# Estimates from a network trained on simulations for possibly hypothetical materials (not calculations)

At the ML-r2SCAN level, ThMg<sub>2</sub>SiN<sub>4</sub> (P2/m, no. 10) shows a valence-band hole effective mass of 1.09 m₀.
According to ML-r2SCAN+U, mozartite CaMnSiO<sub>5</sub>H has a valence-band hole effective mass of 2.70 m₀.
At the ML-r2SCAN+rVV10 level, AgAuS<sub>2</sub> (C2/c, no. 15) shows a valence-band hole effective mass of 0.66 m₀.
At the ML-r2SCAN+U level, MgMnV5O12 (P1) shows a valence-band hole effective mass of 5.4 m₀.
At the ML-r2SCAN level, Gd<sub>3</sub>LaS<sub>6</sub> (P2<sub>1</sub>/m, no. 11) shows a valence-band hole effective mass of 0.85 m₀.
At the ML-r2SCAN level, La3Hf4Sc5Ti6O32 (P213) shows a valence-band hole effective mass of 7.0 m₀.
At the ML-r2SCAN+rVV10 level, C<sub>9</sub>H<sub>15</sub>N<sub>5</sub>O<sub>3</sub> (P-1, no. 2) shows a valence-band hole effective mass of 8.9 m₀.
According to ML-r2SCAN+rVV10, In<sub>2</sub>Te<sub>5</sub> (Cmc2<sub>1</sub>, no. 36) has a valence-band hole effective mass of 0.60 m₀.
According to ML-r2SCAN, SnAg<sub>2</sub>TeO<sub>6</sub> (Fm-3m, no. 225) has a valence-band hole effective mass of 3.14 m₀.
According to ML-r2SCAN, V<sub>4</sub>Ra<sub>3</sub>O<sub>13</sub> (C2/c, no. 15) has a valence-band hole effective mass of 14.2 m₀.
According to ML-r2SCAN+rVV10, RbNaThBr6 (P-31c) has a valence-band hole effective mass of 13.8 m₀.
According to ML-r2SCAN+rVV10, As12H10Cl2HgN2 (P-1) has a valence-band hole effective mass of 2.79 m₀.
According to ML-r2SCAN+rVV10, Ga<sub>7</sub>AlAc<sub>16</sub>N<sub>24</sub> (P2, no. 3) has a valence-band hole effective mass of 1.71 m₀.
At the ML-r2SCAN level, KLiP2O6 (Fdd2) shows a valence-band hole effective mass of 17.1 m₀.
According to ML-r2SCAN+U, Na<sub>3</sub>Ag<sub>3</sub>TeMo<sub>2</sub>O<sub>12</sub> (Pnma, no. 62) has a valence-band hole effective mass of 8.2 m₀.
At the ML-r2SCAN+rVV10 level, NiCs<sub>2</sub>Se<sub>16</sub> (P4<sub>2</sub>/nbc, no. 133) shows a valence-band hole effective mass of 2.49 m₀.